Values estimated by a neural network (not first-principles results)

crystal & symmetry & case & method & remark & result \\
\hline
P & P63/mmc & dilute Ga solute & ML-r²SCAN+rVV10 & - & solution energy E_sol (elemental solute reference) 0.46 eV \\
Au₂Ti₂Nb₂N₃ & R-3m & (0001) surface & ML-r2SCAN & - & surface energy σ 0.97 J/m^2 \\
Pm-3m AuZn(100) on I41/amd ZrSiO4(110) & - & - & ML-r²SCAN+rVV10 & this method failed a lab check & ideal work of separation (W_sep) 0.83 J/m^2 \\
Ca₃Pt₄Si₁₂ & Cmce & neutral platinum vacancy defect (Vac_Pt), Pt-rich & ML-r2SCAN & - & energy of formation 3.40 eV \\
Sb & R-3m & dilute Ca solute & ML-r²SCAN+rVV10 & - & solution energy E_sol (elemental solute reference) -1.09 eV \\
1L-BiOCl/Cd(10-10) & - & - & ML-r²SCAN+rVV10 & - & unrelaxed interfacial cleavage energy 0.27 J/m^2 \\
Ba₆Mg₅Sn₂As₁₀ & P1 & interstitial magnesium (Mgᵢ) & ML-r²SCAN+rVV10 with HSE06 band edges & further charges may be stable & donor level (+1/0) above Ev 1.19 eV \\
SmOF & R-3m & - & ML-PBEsol & - & shear modulus G 62 GPa \\
c-BN(001) contacted by Rh₂Si & - & - & ML-r2SCAN & - & energy per unit interface area 4.32 J/m^2 \\
PdTlAg & P4/nmm & (001) surface & ML-r²SCAN+rVV10 & - & surface energy σ 0.78 J/m^2 \\
1L-ZrS₃/PtTe & - & - & ML-r²SCAN+rVV10 with HSE06 band edges & this method failed a lab check & Schottky barrier Φn 0.26 eV \\
melt-quenched amorphous N₇₉Bi₁₃W₈ & - & - & ML-r2SCAN & a learned potential made the glass & E_form -0.22 eV atom⁻¹ \\